Surrogate-model predictions

cubic FeNi₃ (100) deposited on trigonal SrMg₂N₂ (101̄1)
functional: ML-estimated r²SCAN+rVV10
remark: this method failed a lab check: work of separation
work of separation (WoS): 1.21 J/m^2

P4/nmm LaOF(101) on Pm-3m Ca3SnO(110)
functional: ML-estimated r²SCAN+rVV10
work of separation (WoS): 0.58 J/m^2

tetragonal zirconia (100) deposited on tetragonal calcium molybdate (001)
functional: ML-estimated r²SCAN+rVV10
work of separation (WoS): 0.76 J/m^2

rhombohedral indium monoselenide (0001) deposited on cubic mercuric fluoride (111)
functional: ML-estimated r²SCAN+rVV10
work of separation (WoS): 0.53 J/m^2

P63/mmc Lu(10-10) on P6/mmm LaZn5(10-10)
functional: ML-estimated r²SCAN+rVV10
work of separation (WoS): 3.03 J/m^2

orthorhombic dinickel silicide (100) deposited on tetragonal zirconia (001)
functional: ML-estimated r²SCAN+rVV10
remark: this method failed a lab check: work of separation
work of separation (WoS): 1.67 J/m^2

hexagonal beryllium (0001) deposited on tetragonal pentavanadium trisilicide (110)
functional: ML-estimated r²SCAN+rVV10
work of separation (WoS): 3.71 J/m^2

tetragonal pentatungsten trisilicide (110) deposited on trigonal silica (011̄1)
functional: ML-estimated r²SCAN+rVV10
remark: this method failed a lab check: work of separation
work of separation (WoS): 2.11 J/m^2